Machine-learning estimates (not first-principles results).

When bismuth calcium hafnium oxide (Bi2CaHfO6) in P21/c, #14 is calculated with ML-r²SCAN+U, the electron effective mass is 0.7 m_0.
When amorphous germanium-antimony-tellurium-selenium (5 at.% Ge, 44 at.% Sb, 6 at.% Te and 45 at.% Se) is calculated with ML-r²SCAN+rVV10 (remark: a learned potential made the glass), the volumetric mass density is 5.4 g cm⁻³.
We ran ML-r2SCAN on a (110)-oriented surface of Ti7Ga7Cu4RuRh in Cmmm, #65 and found that its vacuum work function is 4.2 eV.
When sodium copper fluoride (NaCuF4) in P21/c, #14 is calculated with ML-r2SCAN, the electron effective mass is 4 m_0.
We ran ML-HSE06 on the point defect Nb(Hf) in hafnium zirconium oxide (Hf3ZrO8) in I-42m, #121 (remark: further charges may be stable) and found that its donor level (+1/0) above Ev is 4.0 eV.
When Si2SeO5 in C2/c, #15 is calculated with ML-r2SCAN, the effective hole mass is 4 m_0.
When Sr2Ge3Ga4Sn in C2, #5 is calculated with ML-r2SCAN, the formation energy from the elements is -0.3 eV atom⁻¹.
We ran ML-r2SCAN on NaZr4O4(PO4)3 in P31c (temperature: 300) and found that its isotropic average of the lattice thermal conductivity tensor at room temperature without isotopic disorder (phonon Boltzmann equation, r2SCAN meta-GGA) is 1.6 W/m·K.
When the Ge(111)–Nb3In interface is calculated with ML-r²SCAN with HSE06 band edges (remark: this method failed a lab check), the n-type barrier height is 0.5 eV.
When praseodymium indium germanide (Pr2In3Ge2) in Cmmm, #65 is calculated with ML-r2SCAN, the rigidity modulus is 34 GPa.
When Ti6Nb2Ge4Sb7Pb2 in F-43m is calculated with ML-r2SCAN, the bulk modulus B is 96 GPa.
We ran ML-r²SCAN+rVV10 with HSE06 band edges on the Os(10-10)/1L-WSi2N4 junction (remark: this method failed a lab check) and found that its n-type barrier height is 1.1 eV.
When InPd2Zn in P4/mmm is calculated with ML-r2SCAN, the ωp is 7.5 eV.
When amorphous Ge29Ga16Se55 is calculated with ML-r²SCAN+rVV10 (remark: a learned potential made the glass), the Young modulus is 31 GPa.
When titanium copper mercury oxide (Ti3Cu3Hg6O2) in P-6, #174 is calculated with ML-r²SCAN+U+rVV10, the formation energy from the elements is -0.7 eV atom⁻¹.
We ran ML-r²SCAN+rVV10 on the point defect V(Te)^0 in Ga4SnSb2Te in R-3, #148 (Te-rich) and found that its ΔEf is 3.1 eV.